Learned estimates of DFT results

crystal; symmetry; functional; volume-normalized absorption cross section of a small nanosphere in water (400–700 nm) [μm²/μm³]
orthorhombic La2CoAl5; Cmcm; ML-r²SCAN; 12.7
hexagonal LaNbSi3; P63/mmc; ML-r²SCAN; 10.1